Rb2Li2HfO4 [C2/m, no. 12] by ML-r²SCAN + spin-orbit coupling -> valence-band spin splitting 0.00 meV
Na3WO4Cl [Pnma] by ML-r²SCAN + spin-orbit coupling -> valence-band spin splitting 0.00 meV
CsKLa2Te4 [R-3m] by ML-r²SCAN + spin-orbit coupling -> valence-band spin splitting 0.00 meV
AgAs4S3Cl [Pbcm, no. 57] by ML-r²SCAN + spin-orbit coupling -> valence-band spin splitting 0.00 meV
Ag3NbO4 [P-1] by ML-r²SCAN + spin-orbit coupling -> valence-band spin splitting 0.00 meV
AgAlSeO [Cc, no. 9] by ML-r²SCAN + spin-orbit coupling -> valence-band spin splitting 22.16 meV
C18H12GeIN6S2 [P-1] by ML-r²SCAN + spin-orbit coupling -> valence-band spin splitting 0.00 meV
Th3SiSn2S4O8 [I4_1/amd, no. 141] by ML-r²SCAN + spin-orbit coupling -> valence-band spin splitting 0.00 meV
C10H16CdN2Se4S4 [P-1, no. 2] by ML-r²SCAN + spin-orbit coupling -> valence-band spin splitting 0.00 meV
Sr4CaCrCu2N6 [Pmmn, no. 59] by ML-r²SCAN + spin-orbit coupling -> valence-band spin splitting 0.00 meV
C14H10N2OS [Pc] by ML-r²SCAN + spin-orbit coupling -> valence-band spin splitting 0.01 meV
Cs3AlSe3 [C2/m] by ML-r²SCAN + spin-orbit coupling -> valence-band spin splitting 0.00 meV
SrLaAsTe [R3m, no. 160] by ML-r²SCAN + spin-orbit coupling -> valence-band spin splitting 0.00 meV
ordered Hf0.5Ti0.5O2 [P2_1, no. 4] by ML-r²SCAN + spin-orbit coupling -> valence-band spin splitting 0.28 meV
La3P2Br3 [Cmcm, no. 63] by ML-r²SCAN + spin-orbit coupling -> valence-band spin splitting 0.00 meV
CsNaPbI3Br3 [P2_1/c, no. 14] by ML-r²SCAN + spin-orbit coupling -> valence-band spin splitting 0.00 meV
BaPtO3 [Cmcm, no. 63] by ML-r²SCAN + spin-orbit coupling -> valence-band spin splitting 0.00 meV
ordered Mg0.5Cd0.5Se [P3m1, no. 156] by ML-r²SCAN + spin-orbit coupling -> valence-band spin splitting 0.01 meV
LiVOsSi [F-43m, no. 216] by ML-r²SCAN + spin-orbit coupling -> valence-band spin splitting 12.68 meV
LiC3O3P3H3Cl [R3m, no. 160] by ML-r²SCAN + spin-orbit coupling -> valence-band spin splitting 0.02 meV
Ag3Sc3HfSe8 [P2_1/c, no. 14] by ML-r²SCAN + spin-orbit coupling -> valence-band spin splitting 0.00 meV
NaYMg2S4 [P-3m1, no. 164] by ML-r²SCAN + spin-orbit coupling -> valence-band spin splitting 0.00 meV
Sr2(OH)2BrF [P3m1, no. 156] by ML-r²SCAN + spin-orbit coupling -> valence-band spin splitting 0.00 meV
H8C3S9N2F2 [Pmc2_1, no. 26] by ML-r²SCAN + spin-orbit coupling -> valence-band spin splitting 0.07 meV
Cs2LiLaAt6 [Fm-3m, no. 225] by ML-r²SCAN + spin-orbit coupling -> valence-band spin splitting 0.00 meV
Sc4In3GaTe12 [C2/c, no. 15] by ML-r²SCAN + spin-orbit coupling -> valence-band spin splitting 0.00 meV
Sr2In4SnGe2Se13 [P2_1, no. 4] by ML-r²SCAN + spin-orbit coupling -> valence-band spin splitting 22.42 meV
Ba3PbCl8 [I4/mmm, no. 139] by ML-r²SCAN + spin-orbit coupling -> valence-band spin splitting 0.00 meV
SrGeN2 [Pnma] by ML-r²SCAN + spin-orbit coupling -> valence-band spin splitting 0.00 meV
Ca2AuTaO6 [P2_1/c, no. 14] by ML-r²SCAN + spin-orbit coupling -> valence-band spin splitting 0.00 meV
CaIrF5 [C2/c, no. 15] by ML-r²SCAN + spin-orbit coupling -> valence-band spin splitting 0.00 meV
NaPtPaS3 [Cmcm, no. 63] by ML-r²SCAN + spin-orbit coupling -> valence-band spin splitting 0.00 meV